Approximate values: calculated results with some random noise added.

With exchange and correlation described by approximate HSE06, the binding energy for EF at the CBM (> 0 is attractive) for a substitutional Al impurity paired with a substitutional B impurity in α-germanium is -0.23 eV.
What does approximate r2SCAN give for the binding energy for C_S⁻¹ + V_W⁻¹ ⇌ (C_S–V_W)⁻² (> 0 is attractive) of substitutional C on the S site paired with a vacancy on the W sublattice in 2H-tungsten disulphide (P6₃/mmc, hexagonal)? 0.13 eV.
Here the binding energy for Y_La⁰ + Y_La⁰ ⇌ (Y_La–Y_La)⁰ (> 0 is attractive) for substitutional Y on the La site paired with substitutional Y on the La site in A-lanthanum(III) oxide is given by approximate PBE0 as about -0.1 eV.
Within the approximate HSE06 approximation, the binding energy for EF at midgap (> 0 is attractive) for substitutional B on the Ge site paired with substitutional Ga on the Si site in zinc-blende Si₀.₅Ge₀.₅ (compositionally ordered alloy) takes the value -0.01 eV.
Note on Sr on Hf's site next to a vacancy of O in HfO2 (Pca21): binding energy for Sr_Hf⁻² + V_O⁻² ⇌ (Sr_Hf–V_O)⁻⁴ (> 0 is attractive) with approximate PBE0 is 0.02 eV.
Checked the approximate HSE06 binding energy for EF at the CBM (> 0 is attractive) for substitutional C on the As site paired with substitutional Mg on the Ga site in zinc-blende gallium(III) arsenide (F4̄3m, cubic) and got about -0.1 eV.
For substitutional Cl on the O site paired with substitutional Hf on the Zr site in monoclinic zirconium oxide (P2₁/c, monoclinic), the binding energy for Cl_O⁺¹ + Hf_Zr⁰ ⇌ (Cl_O–Hf_Zr)⁺¹ (> 0 is attractive) at the approximate PBE0 level of theory is 0.34 eV.
